Estimated by a model fitted to DFT

compound & method & remark & work of separation [J/m²] \\
\hline
HfSi(111) with a Pt(111) overlayer & ML-estimated r2SCAN+rVV10 & this method has passed no lab check, and failed one on pairs that react & 4.49 \\
A15 Nb3Au(111) on top of cubic CuCl(111)A & ML-estimated r2SCAN+rVV10 & this method failed a lab check: work of separation & 2.43 \\
Sr(001) on VB(111) (CrB structure) & ML-estimated r2SCAN+rVV10 & this method has passed no lab check, and failed one on pairs that react & 2.01 \\
α-Pt2Si(101) on top of TiSi2(010) (Cmcm) & ML-estimated r2SCAN+rVV10 & - & 3.41 \\